| Compound | Space group | Case | Method | Result |
|---|---|---|---|---|
| CeMn2Rh5 | I4/mmm | - | ML-r²SCAN | plasma frequency 3.51 eV |
| Sn4PSe3 | I4/mmm | (112) slab | ML-r²SCAN+rVV10 | surface energy 0.36 J/m2 |
| Dy2SiS5 | Cmc21 | paired Dy-on-Si and Si-on-Dy antisites, charge: 0 | ML-r²SCAN | energy to exchange two nearby atoms 2.97 eV |
| MgVNiPt3WO13 | P-1 | temperature: 300 K | ML-r²SCAN+U | isotopically pure lattice thermal conductivity 12.3 W/(m K) |